Pb6Ag3In3Mg10O24 [C2/m, #12] by ML-r2SCAN + spin-orbit coupling → energy separation of the spin-split valence bands 0.00 meV
LiMg2GaSe4 [I-42m] by ML-r2SCAN + spin-orbit coupling → energy separation of the spin-split valence bands 0.37 meV